Rough figures, taken from calculations and perturbed at random

approximate HSE06 predicts that the B_Al-Hf_Al pair in wurtzite AlN has a binding energy associated with B_Al(0) + Hf_Al(0) → B_Al–Hf_Al(0) of 0.73 eV.
approximate HSE06 predicts that a single Ta atom replacing Hf adjacent to a single O interstitial in HfZrO4 (Pc) (an ordered alloy) has a +1/-1 transition level relative to the CBM (downward) of 3.64 eV.